Surrogate-model predictions

When tetragonal AgInTe2 (110) deposited on rhombohedral Sr2NBr (10-11) is calculated with estimated r2SCAN+rVV10, the work of separation is 0.79 J/m^2.
When cubic TbHg (110) deposited on tetragonal Ti5Te4 (110) is calculated with estimated r2SCAN+rVV10, the work of separation is 1.38 J/m^2.
When cubic PbS (100) deposited on hexagonal Si3N4 (10-10) is calculated with estimated r2SCAN+rVV10, the work of separation is 1.31 J/m^2.
We ran estimated r2SCAN+rVV10 on cubic Ag (110) deposited on monoclinic ScTaO4 (010) (remark: this method failed a lab check: work of separation) and found that its work of separation is 0.7 J/m^2.
We ran estimated r2SCAN+rVV10 on tetragonal TaO2 (101) deposited on rhombohedral Al2O3 (0001) (remark: this method failed a lab check: work of separation) and found that its work of separation is 1.6 J/m^2.
We ran estimated r2SCAN+rVV10 on TaN (10-11) [P-62m] deposited on cubic SrTiO3 (110) (remark: this method failed a lab check: work of separation) and found that its work of separation is 2.26 J/m^2.
When hexagonal YGa2 (10-11) deposited on cubic Ge (110) is calculated with estimated r2SCAN+rVV10 (remark: this method failed a lab check: work of separation), the work of separation is 2.05 J/m^2.
We ran estimated r2SCAN+rVV10 on cubic NdB6 (111) deposited on cubic CdS (110) (remark: this method failed a lab check: work of separation) and found that its work of separation is 0.66 J/m^2.
When cubic NdPt2 (110) deposited on cubic Si (110) is calculated with estimated r2SCAN+rVV10 (remark: this method failed a lab check: work of separation), the work of separation is 3.35 J/m^2.
When hexagonal Nb2GaC (0001) deposited on orthorhombic PdGe (011) is calculated with estimated r2SCAN+rVV10, the work of separation is 3.55 J/m^2.
We ran estimated r2SCAN+rVV10 on hexagonal Co (10-11) deposited on orthorhombic Cu2ZnSiS4 (010) (remark: this method failed a lab check: work of separation) and found that its work of separation is 1.5 J/m^2.
We ran estimated r2SCAN+rVV10 on cubic CdS (110) deposited on trigonal CaMg2Bi2 (0001) and found that its work of separation is 0.87 J/m^2.
When orthorhombic TaNi3 (010) deposited on hexagonal CaIn2P2 (10-10) is calculated with estimated r2SCAN+rVV10 (remark: this method failed a lab check: work of separation), the work of separation is 2.69 J/m^2.
When rhombohedral CuCrO2 (1-102) deposited on orthorhombic As2O5 (100) is calculated with estimated r2SCAN+rVV10, the work of separation is 1.51 J/m^2.
When I-43m Li3NbO4(110) on I41/amd ThCl4(101) is calculated with estimated r2SCAN+rVV10, the work of separation is 0.78 J/m^2.
When Fe(110) on Ga-ended Ti2GaC(0001) (211 MAX structure) is calculated with estimated r2SCAN+rVV10 (remark: this method has passed no lab check, and failed one on pairs that react), the work of separation is 3.97 J/m^2.
We ran estimated r2SCAN+rVV10 on cubic TmIn3 (100) deposited on hexagonal PrBr3 (11-20) (remark: this method failed a lab check: work of separation) and found that its work of separation is 0.57 J/m^2.
We ran estimated r2SCAN+rVV10 on Pm-3m PdCu3(100) on Fd-3m La2Sn2O7(100) (remark: this method failed a lab check: work of separation) and found that its work of separation is 1.54 J/m^2.
We ran estimated r2SCAN+rVV10 on hexagonal AlB2 (10-11) deposited on hexagonal NbB2 (0001) and found that its work of separation is 4.67 J/m^2.
When I4/m Ti5Se4(110) on Pm-3m CoGa(111) is calculated with estimated r2SCAN+rVV10, the work of separation is 2.15 J/m^2.
We ran estimated r2SCAN+rVV10 on P63/mmc Ru(10-10) on Cmcm Ta3N5(001) (remark: this method failed a lab check: work of separation) and found that its work of separation is 2.79 J/m^2.
When orthorhombic PtSi (101) deposited on orthorhombic TaB (010) is calculated with estimated r2SCAN+rVV10, the work of separation is 4.57 J/m^2.
When cubic LaMg3 (111) deposited on rhombohedral KErTe2 (0001) is calculated with estimated r2SCAN+rVV10 (remark: this method failed a lab check: work of separation), the work of separation is 0.71 J/m^2.
When hexagonal ZrTe (10-11) deposited on tetragonal Nb5Ge3 (101) is calculated with estimated r2SCAN+rVV10, the work of separation is 3.28 J/m^2.